Hf5Zr2Nb3In5Mo5 [Imm2, no. 44]
functional: ML-r2SCAN
bulk modulus: 145 GPa

glassy ZrO2–Ga2O3–SiO2 (54.3 mol% ZrO2, 23.5 mol% Ga2O3, 22.2 mol% SiO2)
functional: ML-r2SCAN with HSE06's shift
remark: a learned potential made the glass; this method failed a lab check
predicted Tauc gap: 5.2 eV

glassy Ta2O5–La2O3–HfO2–Nb2O5 (47.4 mol% Ta2O5, 16.7 mol% La2O3, 24.6 mol% HfO2, 11.4 mol% Nb2O5)
functional: ML-r2SCAN+rVV10
remark: a learned potential made the glass
formation energy: -3.3 eV/atom

Ni4Ge3Si [P21/m, no. 11]
functional: ML-r2SCAN+rVV10
energy of formation: -0.3 eV per atom

monolayer α-In2Se3 (tetrahedral In down) on a Co(0001) electrode
functional: ML-r2SCAN+rVV10
unrelaxed work of separation: 2.0 J/m²

Pnna BiNbO4(010) on Fm-3m CaF2(111)
functional: ML-r2SCAN+rVV10 with HSE06 band edges
valence offset (film less substrate): 3.5 eV

Ca2Tl6In3Br16Cl3 [C2221]
functional: ML-r2SCAN+rVV10
mean electron mass: 0.9 electron masses

MgSO4 [C2/m]
functional: ML-r2SCAN
remark: without LO-TO splitting
top optical phonon: 1263 cm⁻¹

CrTiH2 [R-3m, no. 166]
functional: ML-r2SCAN+rVV10
bulk modulus: 135 GPa

BeWO4 (1 2 3) [I-4, no. 82]
functional: ML-r2SCAN
surface energy: 0.5 J/m²

PbHf0.75Ti0.25O3/LaAl0.25Ga0.75O3 on Ba0.5Pb0.5Zr0.5Ti0.5O3(001)
functional: an ML model of a dielectric-dependent hybrid+SOC
remark: this method failed a lab check
hole barrier from the first layer into the second: 0.8 eV

CsBa3CaH9 [Pcca]
functional: ML-r2SCAN+rVV10, without spin-orbit coupling, averaged at 300 K, over all directions
mean hole mass: 1.4 mₑ

Zr2(CN2)N2 [P-3m1]
functional: ML-r2SCAN
mean lattice thermal conductivity with one isotope of each element at 300 K by the Boltzmann equation in r2SCAN: 4 W/(m K)

TlP4N7 [Pmn21, no. 31]
functional: ML-HSE06
predicted band gap: 4.6 eV

InGa2P3 [Imm2, no. 44]
functional: ML-r2SCAN+rVV10
predicted band gap: 1.6 eV

CsMnF3 [P1, no. 1]
functional: ML-r2SCAN+U and HSE06
static permittivity: 8

CsHgSbSe3 [Cc]
functional: ML-r2SCAN
electronic permittivity by r2SCAN: 6.3

C12H13N3O3 [P-1, no. 2]
functional: ML-r2SCAN+rVV10
shear modulus: 6 GPa

Co6RhSi12 [Cm, no. 8]
functional: ML-r2SCAN
shear modulus: 87 GPa

Zr2Ge [Pnma, no. 62]
functional: ML-HSE06
predicted band gap: 0.0 eV

HfNi7Pt21 [R32, no. 155], (Ni_Pt + Pt_Ni) defect complex, charge: 0
functional: ML-r2SCAN
energy to exchange two nearby atoms: -0.1 eV

HfIn3CuSe8 [Cmcm, no. 63]
functional: ML-r2SCAN
mean linear thermal expansion at 300 K: 12 ppm/K

K3GaAs2 [P21/c]
functional: ML-r2SCAN+rVV10
hole mass: 4 m_e

Ba3Rh(CN)3 [P63/m]
functional: ML-r2SCAN+rVV10
mean electron mass: 0.6 electron masses

MgPd/6H-SiC(000-1) Schottky contact
functional: ML-r2SCAN
interface energy: 1.8 J/m²

ScZr2GeP2Se12Cl [P-1, no. 2]
functional: ML-r2SCAN+rVV10
shear modulus: 11 GPa

Li9AsP2Se9S3 [Cm, no. 8], Li self-interstitial (Li_{i})
functional: ML-r2SCAN with HSE06 band edges
remark: further charges may be stable
transition level above valence band (+1/0): 1.9 eV

InxGa1−xP (x = 0.9375)/Al0.4375Ga0.5625As0.5625Sb0.4375 heterojunction (substrate: GaP(001))
functional: ML-HSE06+SOC
remark: this method failed a lab check
hole barrier from the first layer into the second: -0.8 eV

In0.125Ga0.875As0.6875Sb0.3125/AlAs0.1875Sb0.8125 on GaAs(001)
functional: ML-HSE06+SOC
remark: this method failed a lab check
electron barrier from the first layer into the second: 0.0 eV

YOF(0001) [R-3m] grown on SiB3(110) [Imma]
functional: ML-r2SCAN+rVV10 with HSE06 band edges
valence offset (film less substrate): -3.4 eV

KBiS2(11-20) [R-3m]/BaMg2Bi2(10-11) [P-3m1]
functional: ML-r2SCAN+rVV10
remark: this method failed a lab check
work of separation: 0.7 J/m²

Se in Al at 550 K
functional: ML-r2SCAN
free energy of segregation to grain boundaries: -0.9 eV